Approximate values from a learned model for known or invented materials (not simulated directly):

Crystal & Space group & Case & Method & Remark & (+/0) CTL above the VBM [eV] \\
\hline
As₃KRb & Fmmm, No. 69 & Rb vacancy & ML-r2SCAN with HSE06 band edges & further charges may be stable & 0.01 \\
MgTeO₃ (magnesium tellurite) & Pnma, No. 62 & substitutional F impurity at the O site & ML-r2SCAN with HSE06 band edges & further charges may be stable & 2.67 \\
Ba₂GaO₆Sb & I4/m, No. 87 & substitutional Ca impurity at the Ba site & ML-r2SCAN with HSE06 band edges & further charges may be stable & 0.37 \\
BeCd₃Te₄ & P-43m, No. 215 & interstitial Te & ML-DFT-HSE06 & further charges may be stable & 0.32 \\
AlGaP₂ & P-4m2, No. 115 & substitutional Si impurity at the Ga site & ML-DFT-HSE06 & further charges may be stable & 2.22 \\
C₉H₁₅BN₈ & P-1, No. 2 & C-on-H antisite defect & ML-DFT-HSE06 & further charges may be stable & 1.84 \\
BeCaCdF₄O₄S & Pmma, No. 51 & interstitial Cd & ML-r2SCAN with HSE06 band edges & further charges may be stable & 4.23 \\
As₂Dy & Cc, No. 9 & substitutional S impurity at the As site & ML-DFT-HSE06 & further charges may be stable; 4f levels left out & 0.84 \\
CsGaGe2O6 & C2/c & Ge vacancy & ML-DFT-HSE06 & further charges may be stable & 1.81 \\
O₆SiW₂ & P-1, No. 2 & interstitial H atom & ML-DD-RSH-CAM & further charges may be stable & 1.53 \\
SrAgAsO4 & Cmcm & Ni on As's site & ML-DFT-HSE06 & further charges may be stable & 0.40 \\
AgCdRbSiTe₄ & I-4, No. 82 & Cd-on-Ag antisite defect & ML-DFT-HSE06 & further charges may be stable & 1.53 \\
AlFMgO₄Sr₂ & I4/mcm, No. 140 & substitutional N impurity at the O site & ML-r2SCAN with HSE06 band edges & further charges may be stable & 1.38 \\
Y₂Si₂O₇ (YPS) & Fd-3m, No. 227 & Si-on-Y antisite defect & ML-DFT-HSE06 & further charges may be stable & 4.97 \\
CdGaPS & P3m1 & interstitial S & ML-r2SCAN+rVV10 with HSE06 band edges & further charges may be stable & 0.45 \\
CaN₂Zn₂ & P-3m1, No. 164 & N vacancy & ML-DFT-HSE06 & further charges may be stable & 1.90 \\